Surrogate-model predictions

The H_i-Li_i complex in wurtzite ZnO in P63mc was studied in ML-predicted HSE06, where its energy gain upon H_i(+1) + Li_i(+1) + 2 e⁻ → H_i–Li_i(0) equals -0.32 eV.

A nearest-neighbor pair of a P_i interstitial and an As_Ga substitution in zinc-blende GaP was studied in ML-estimated HSE06, where its pair binding energy at total charge 0 equals 1.45 eV.

Within ML-estimated HSE06, Cu in an interstitial position paired with vanadium in an interstitial position in diamond cubic elemental silicon is found to have a binding energy (positive if they attract) (between neutral defects) of 0.93 eV.

The Cd_In-O_i complex in zinc-blende InP in F-43m was studied in surrogate HSE06, where its defect-pair binding energy for Cd_In(-1) + O_i(0) → Cd_In–O_i(-1) equals 0.01 eV.